Rough figures, taken from calculations and perturbed at random

Within approximate r2SCAN, Zn migration by the vacancy mechanism in Rh (Fm-3m) (fcc, on Rh's site, paired with a vacancy of Rh) is found to have a diffusion barrier (in all three dimensions) of 1.61 eV.
N_Ge with a neighbouring V_Ge in the -1 charge state in Ge (diamond-cubic) was studied in approximate HSE06 (remark: At the lowest form or the saddle a carrier is only weakly bound, and spreads over much of the supercell), where its energy barrier for diffusion (excluding formation) (in all three dimensions) equals 2.7 eV.